Machine-learning estimates for possibly hypothetical materials

a-P2Si2O9/SiGe3 interface | ML-r2SCAN with hybrid band edges (remark: a learned potential made the glass; this method failed a lab check) | conduction-band edge of P2Si2O9 above that of SiGe3 4.08 eV
crystalline HfNi on top of a-ZrO2 | ML-r2SCAN (remark: a learned potential made the glass; this method failed a lab check) | Φ_m,eff 3.62 eV
amorphous Si67Ge23Hf10 oxynitride with 33% N | ML-r2SCAN with HSE06's shift (remark: a learned potential made the glass; this method failed a lab check) | predicted optical band gap (Tauc) 4.41 eV
Cu2MoO4 (space group Fddd), interstitial H | ML-DD-RSH-CAM (remark: further charges may be stable) | (0/-) level relative to the valence band maximum 2.62 eV
Mg9Zr2GeN10 (space group P2/c), interstitial H (H_i) | an ML model of the study of a defect (r2SCAN, against HSE06's band edges) (remark: further charges may be stable) | ΔH_f of the defect at E_F = E_VBM + E_g/2 in its most favorable growth limit 0.56 eV
melt-quenched amorphous LaSiSbTe (atomic ratio La:Si:Sb:Te = 6:10:15:69) | ML-r2SCAN+D3 (remark: a learned potential made the glass) | predicted E_g excluding tail states 1.12 eV
In4SnBi3(100) surface (space group I4/mcm) | ML-r2SCAN | work function φ 4.14 eV
NbV2(121) surface (space group Imma) | ML-r2SCAN | work function φ 3.97 eV
Co4Ga3Al (space group P4/mmm) | ML-r2SCAN | intrinsic resistivity at 300 K 6.4 uOhm cm
monolayer ZrSe2 on Au(111) | ML-r2SCAN+rVV10 with HSE06 band edges (remark: this method failed a lab check) | Schottky barrier to the conduction band 0.26 eV
Cs4SeS (space group P4/mmm) | ML-HSE06 | predicted band-gap energy 2.67 eV
Mo(110) on zinc blende-type SiC(110) | ML-r2SCAN+rVV10 with HSE06 band edges | Schottky barrier to the conduction band 0.55 eV
K3NiNp2O9 (space group P3m1) | ML-r2SCAN+U | electron effective mass m* 9.7 m0
K3AsTeO3 (space group Pnma), (011) surface | ML-r2SCAN | ionization potential 4.52 eV
NiCo2O4 (nickel cobalt oxide) (space group P63/m) | ML-r2SCAN+U | formation enthalpy -1.18 eV per atom
amorphous W78Al22 oxynitride with 14% N | ML-r2SCAN+rVV10 (remark: a learned potential made the glass) | Young's modulus E 58 GPa
Hf(0001)/RbLaS2(0001) Schottky contact | ML-r2SCAN+rVV10 with HSE06 band edges (remark: this method failed a lab check) | Schottky barrier to the conduction band 3.11 eV
Ba8W3Re2O24 (space group P2) | ML-r2SCAN | shear modulus μ 36.7 GPa
AlAs(110) contacted by YGa | ML-r2SCAN with HSE06 band edges (remark: this method failed a lab check) | Schottky barrier to the conduction band 0.58 eV
Pt2ZnB (space group Cmcm) | ML-r2SCAN | bulk modulus B 201 GPa
C12H8N2O4S3 (space group P21212) | ML-r2SCAN+rVV10 | predicted band-gap energy 2.15 eV
ZrAu6Cu (space group P4/mmm) | ML-r2SCAN | shear modulus μ 26.8 GPa
melt-quenched amorphous Al–Ba–O (38.7 at.% Al, 1.6 at.% Ba and 59.7 at.% O) | ML-r2SCAN+rVV10 (remark: a learned potential made the glass) | energy of formation from the elements -3.23 eV per atom
Sr7AlHgB7O20 (space group C2/c) | ML-r2SCAN and r2SCAN+rVV10 | low-frequency dielectric constant 9.7
Al2H7 (space group P-1) | ML-r2SCAN | formation enthalpy 0.01 eV per atom
melt-quenched amorphous Si–Mg–O–N (30.4 at.% Si, 7.6 at.% Mg, 49 at.% O and 13 at.% N) | ML-HSE06 (remark: a learned potential made the glass) | predicted electronic band gap taking tail states into account 4.67 eV
Y2W3Si4(100) surface (space group Pnma) | ML-r2SCAN | work function φ 3.68 eV
Mg3Mn5O4(YO3)4 (space group P1) | ML-r2SCAN+U | bulk modulus B 159 GPa
ZnSe/In0.125Al0.75Ga0.125As0.5Sb0.5 on InAs(001) | ML-HSE06 + spin-orbit coupling (remark: this method failed a lab check) | valence-band edge of ZnSe above that of In0.125Al0.75Ga0.125As0.5Sb0.5 -0.72 eV
Er(0001)/BiCuS2(001) Schottky contact | ML-r2SCAN+rVV10 with HSE06 band edges (remark: this method failed a lab check; 4f levels left out) | Schottky barrier to the conduction band 0.11 eV
Bi4O4Se3 (space group Amm2) | an ML model of an optimally tuned hybrid with spin-orbit coupling | predicted band-gap energy 0.89 eV
1L TiS3 on a TaSe2 electrode | ML-r2SCAN+rVV10 | unrelaxed work of separation W_sep 0.29 J m⁻²